Machine-learning estimates, not calculations

| Compound | Method | Remark | Work of separation [J/m²] |
|---|---|---|---|
| rock-salt LiF (100)/tetragonal ZnGeAs2 (110) stack | ML-predicted r²SCAN+rVV10 | - | 0.2 |
| 413 MAX phase AlTi4N3 (0001)/chalcopyrite-type CuPN2 (100) stack | ML-predicted r²SCAN+rVV10 | this method failed a lab check: work of separation | 3.97 |
| orthorhombic Pt2Ge3 (100)/trigonal Ta2C (0001) stack | ML-predicted r²SCAN+rVV10 | - | 3.98 |
| α-MoGe2 (100)/B2 TbMg (100) stack | ML-predicted r²SCAN+rVV10 | - | 3 |
| β-Mo2N (001)/cubic CsAu (100) stack | ML-predicted r²SCAN+rVV10 | this method failed a lab check: work of separation | 1.48 |
| I4/mmm VNi3(001) on Pnma PrScO3(101) | ML-predicted r²SCAN+rVV10 | this method failed a lab check: work of separation | 2.33 |
| fcc Pd (110)/cubic CoAl (110) stack | ML-predicted r²SCAN+rVV10 | - | 4.28 |
| tetragonal Ir3Si (101)/C15 LuIr2 (111) stack | ML-predicted r²SCAN+rVV10 | - | 4.88 |
| cubic LaPt2 (111)/cubic Ba2MgWO6 (111) stack | ML-predicted r²SCAN+rVV10 | this method failed a lab check: work of separation | 2.72 |
| tetragonal TiGa3 (001)/413 MAX phase AlTi4N3 (0001) stack | ML-predicted r²SCAN+rVV10 | - | 4.52 |
| fcc Cu (100)/α-Cr2O3 (0001) stack | ML-predicted r²SCAN+rVV10 | this method failed a lab check: work of separation | 1.78 |
| tetragonal FePt (101)/hexagonal Sc5Si3 (10-10) stack | ML-predicted r²SCAN+rVV10 | - | 3.92 |
| rhombohedral Ni3S2 (10-11)/cubic NaBr (100) stack | ML-predicted r²SCAN+rVV10 | this method failed a lab check: work of separation | 0.67 |
| cubic ZrRh3 (110)/trigonal Ta2C (01-11) stack | ML-predicted r²SCAN+rVV10 | - | 4.96 |
| cubic TaIr3 (110)/cubic RuS2 (100) stack | ML-predicted r²SCAN+rVV10 | this method failed a lab check: work of separation | 2.82 |
| rhombohedral CaCN2 (01-12)/cubic SrO (100) stack | ML-predicted r²SCAN+rVV10 | - | 0.77 |